ML-DFT-r2SCAN gives orthorhombic Cs1 O2 Tl1 in Fdd2 (at T = 300 K) a median group speed of heat-conducting phonon modes of 1.4 km s⁻¹.
ML-r²SCAN+rVV10 gives hexagonal Bi3 Pt3 Sr1 in P6₃/m a minimum plasma frequency of 2.3 eV.
ML-DFT-r2SCAN gives rhombohedral Ge2 Mg2 Rh3 in R3̄m a C44 of 46 GPa.
ML-r²SCAN+rVV10 and r²SCAN gives CsAuI4 in C2/c an integrated IR intensity (strongest peak) of 51 km/mol.
ML-DFT-r2SCAN predicts that hexagonal Al1 Fe8 Nb1 Ta2 in P6/mmm has an unscreened Drude ħω_p of 2.8 eV.
ML-DFT-HSE06 predicts that orthorhombic Al1 Mn1 S4 Sc1 in Imma has a birefringence magnitude of 0.05.
ML-r²SCAN+rVV10 predicts that tetragonal Mg₄H₁₈C₉N₁₂O₈ in P4mm has a bulk modulus −V(∂P/∂V) of 35 GPa.
ML-DFT-r2SCAN gives hexagonal Co1 In3 Ir8 in P6₃mc a volume per atom of 16 Å^3/atom.